# Neural-network predictions for materials that may not exist (not first-principles results)

[ML-HSE06] Be2Si2As3P in #5, Al-on-Si substitution (remark: further charges may be stable): transition level above valence band (0/-1) = 0.05 eV
[ML-r2SCAN] Bi9Ti2Sn in P4/mmm: plasma frequency = 3.76 eV
[ML-r2SCAN+rVV10 with HSE06 band edges] Ta3Al2C(110) contact to La4Ti3O12(0001) (remark: this method failed a lab check): electron barrier = 0.40 eV
[ML-r2SCAN] VNaS3 in #161 (remark: without LO-TO splitting): top optical phonon = 477 cm⁻¹
[ML-r2SCAN with hybrid band edges] 1L WS2 channel with an a-Al0.5Hf0.5O1.27N0.32 dielectric (remark: a learned potential made the glass; this method failed a lab check): electron barrier = 1.71 eV
[ML-r2SCAN] SnFe6Ge3 in #187: plasma frequency = 3.77 eV
[ML-r2SCAN] YCu4Ge2Si in #4: bulk modulus = 117 GPa
[ML-HSE06] Ca4PbSe6 in R-3c: mean electron mass = 0.36 electron masses
[ML-r2SCAN with HSE06 band edges] Bi2Ge4O11 in #84, P-on-O substitution (remark: further charges may be stable): transition level above valence band (0/-1) = 2.63 eV
[ML-r2SCAN+rVV10] a-Bi48Se36Ta16 (remark: a learned potential made the glass): density = 7.98 g/cm³
[ML-r2SCAN+U] Ni5O12P2 in #5: bulk modulus = 120 GPa
[ML-r2SCAN+rVV10] ZnCuBa3 in #65: bulk modulus = 15.2 GPa
[ML-r2SCANh] Sc3Zr3MgRbN8 in #69 (remark: without LO-TO splitting): top optical phonon = 705 cm⁻¹
[ML-r2SCAN+rVV10] Im-3m W(110) on Ia-3 Ho2O3(100) (remark: this method failed a lab check): work of separation = 1.60 J/m²
[ML-r2SCAN] CsNa(SeH)2 in I4/m: mean electron mass = 0.34 electron masses
[ML-r2SCAN with HSE06 band edges] Ta2Co on AlN(10-10) (remark: this method failed a lab check): electron barrier = 2.57 eV
[ML-r2SCAN] BeRaOSe in #36 (remark: without LO-TO splitting): top optical phonon = 973 cm⁻¹
[ML-r2SCAN0] HfCa2O4 in #139: electronic permittivity = 3.40
[ML-r2SCAN with HSE06 band edges] Sr3BaF8 in #221, Nd-on-Sr substitution, under the most favorable growth conditions for the defect (remark: further charges may be stable): formation energy with Fermi level in mid gap = -2.69 eV
[ML-r2SCAN] AuB2N4 in #15: shear modulus = 88 GPa
[ML-HSE06 + SOC] Cd0.9375Mg0.0625Se0.5625Te0.4375–Hg0.5Mg0.5Se0.625Te0.375 heterointerface grown on CdSe(001) (remark: this method failed a lab check): electron barrier from the first layer into the second = -0.19 eV
[ML-r2SCAN+rVV10] film of Re(0001) on Li2O(111) (antifluorite type) (remark: this method failed a lab check): work of separation = 0.66 J/m²
[ML-r2SCAN] Mo3Ga7Ti6Ba in #5: shear modulus = 59 GPa
[ML-r2SCAN] In2Cu(101) surface in #141: surface energy = 0.63 J/m²
[ML-HSE06 + SOC] In0.75Al0.125Ga0.125P/AlAs on GaAs(001) (remark: this method failed a lab check): electron barrier from the first layer into the second = 0.07 eV
[ML-r2SCAN on a learned potential's paths] bixbyite Nd2O3, migration of the O vacancy, ion charge: -2, path: the easiest: migration barrier = 0.88 eV
[ML-HSE06 + SOC] In0.25Al0.1875Ga0.5625As/In0.4375Ga0.5625As0.125P0.875 on AlP(001) (remark: this method failed a lab check): electron barrier from the first layer into the second = 0.11 eV
[ML-PBEsol] DyMn4Si3Sn in #8: resistivity at 300 K = 133 μΩ cm
[ML-r2SCAN on a learned potential's paths] BaCuSi4O10 in P4/ncc, Ba migration by the vacancy mechanism, charge: 2, path: the easiest: migration barrier = 2.39 eV
[an ML model of a dielectric-dependent hybrid + SOC] Y0.5Bi0.5ScO3/AgTaO3 on KSbO3(001) (remark: this method failed a lab check): electron barrier from the first layer into the second = -1.30 eV
[ML-r2SCAN] TiTe on top of SiGe(110): interface energy = 0.61 J/m²
[ML-r2SCAN] MgGeO3(010) surface in #51: ionization potential = 7.05 eV